# Approximate values from a learned model for real and hypothetical materials (not first-principles results)

When the interface between Fe (110) and Si-terminated RuSi (111) (caesium chloride structure) is calculated with ML-r2SCAN+rVV10 (remark: this method failed a lab check), the work of separation is 3.88 J/m². When ordered Ba0.5Ca0.5MgPF (space group P4/nmm) is calculated with ML-r2SCAN, the mean electron mass is 0.43 electron masses. We ran ML-r2SCAN on the (111) surface of Ta7Sb (space group F4132) and found that its surface energy is 2.30 J/m². When amorphous SiCOH (atomic ratio Si:C:O:H = 63:29:5:3, ρ = 2.713 g/cm³) is calculated with ML-r2SCAN+rVV10 (remark: a learned potential made the glass), the formation energy is -0.02 eV/atom.